NiCd3As4O16 in Pm by ML-r2SCAN+U → Poisson ratio 0.280
Si2ThTe4 in C2/m by ML-r2SCAN+rVV10 → Poisson ratio 0.276
Y3Yb3In2 in Pmmm by ML-r²SCAN → Poisson ratio 0.227
In3Ga4As2PIr10 in P3m1 by ML-r²SCAN → Poisson ratio 0.331
Tb2Si4CN6 in P21/c by ML-r²SCAN → Poisson ratio 0.251
Al3Au4La2As in P-4m2 by ML-r²SCAN → Poisson ratio 0.352
Tl5KSe8 in P4/mbm by ML-r²SCAN → Poisson ratio 0.333
W3Ru18Cr6Ti4 in P4/mmm by ML-r²SCAN → Poisson ratio 0.280
NiSrLaGe in R3m by ML-r2SCAN+rVV10 → Poisson ratio 0.331
Pd4Zr2LaSi4 in Immm by ML-r²SCAN → Poisson ratio 0.279
Al3SmPb2O8 in Pn-3m by ML-r²SCAN → Poisson ratio 0.298
Cu4La5P4O4Cl2 in I4/mmm by ML-r²SCAN → Poisson ratio 0.280
PtYSr in I4/mmm by ML-r2SCAN+rVV10 → Poisson ratio 0.349
Pd9Ni6Zn2Al2 in I4/mmm by ML-r²SCAN → Poisson ratio 0.337
C5H6N2O5 in P-1 by ML-r2SCAN+rVV10 → Poisson ratio 0.299
SnPd4Ca2Sb3 in P-4m2 by ML-r²SCAN → Poisson ratio 0.408
Ni4CaSrGe2 in P-6m2 by ML-r²SCAN → Poisson ratio 0.298
C15H15N3O3S in P-1 by ML-r2SCAN+rVV10 → Poisson ratio 0.314
Pt9Mg2Pd in R-3m by ML-r²SCAN → Poisson ratio 0.342
Ni2Mn3 in P63/mmc by ML-r²SCAN → Poisson ratio 0.268
La2PdAgMn4 in P-4m2 by ML-r2SCAN+rVV10 → Poisson ratio 0.324
VKF3 in P63/mmc by ML-r2SCAN+U+rVV10 → Poisson ratio 0.309
Ga3CuZr5 in P-62m by ML-r²SCAN → Poisson ratio 0.275
CaH4TeS6 in Pna21 by ML-r2SCAN+rVV10 → Poisson ratio 0.296